Estimated by a model fitted to DFT

Formula	Method	Work of separation [J/m²]
Cmcm La3TaO7(001) on Fm-3m HgF2(110)	ML-r²SCAN+rVV10	2.2
Fd-3m LaRu2(110)/I4/mmm VNi3(001)	ML-r²SCAN+rVV10	4.5